Learned estimates of DFT results for possibly hypothetical materials (not first-principles results)

Within ML-r²SCAN, B₂Co (P6/mmm) is found to have a plasma energy ħω_p of 4.88 eV.
Within ML-r²SCAN, YMg11Al (C2/m) is found to have a plasma energy ħω_p of 4.37 eV.
InPd₆Si₈ (R3̄) was studied in ML-r²SCAN, where its plasma energy ħω_p equals 4.13 eV.
Within ML-r²SCAN, Ca3Pt3Lu (Cmcm) is found to have a plasma energy ħω_p of 3.11 eV.
Within ML-r²SCAN, CoLaOP (P4/nmm) is found to have a plasma energy ħω_p of 3.40 eV.
AlIr₄La₂Mg₆RhY₂ (Amm2) was studied in ML-r²SCAN, where its plasma energy ħω_p equals 2.97 eV.
Within ML-r²SCAN, from the Fermi surface, BeGeSr (P6̄m2) is found to have an average plasma frequency of 2.93 eV.
Within ML-r²SCAN, C₂CuInTi₄ (I222) is found to have a plasma energy ħω_p of 2.39 eV.